Estimates for ideal, clean interfaces

Crystal	Method	Remark	W_sep [J/m2]
orthorhombic YSi (001) grown on MAX-phase Zr₂InN (0001)	ML-r²SCAN+rVV10	-	2.77
cubic PbTe (100) grown on bixbyite Lu₂O₃ (100)	ML-r²SCAN+rVV10	-	0.67
cubic ZrRu (110) grown on chalcopyrite AgAlTe₂ (103)	ML-r²SCAN+rVV10	this method failed a lab check: work of separation	2.18
NiGe (111) (MnP type)/Sc (0001) interface	ML-r²SCAN+rVV10	this method has passed no lab check, and failed one on pairs that react	3.48
CrB-type NiB (111) grown on hexagonal ZnS (101̄0)	ML-r²SCAN+rVV10	this method failed a lab check: work of separation	1.09
cubic TaC (100) grown on cubic TiIr₃ (110)	ML-r²SCAN+rVV10	-	3.57
orthorhombic HfSi (210) grown on bixbyite Dy₂O₃ (110)	ML-r²SCAN+rVV10	this method failed a lab check: work of separation	1.37
L12 TmIn₃ (110) grown on rhombohedral RbSmSe₂ (101̄4)	ML-r²SCAN+rVV10	this method failed a lab check: work of separation	0.84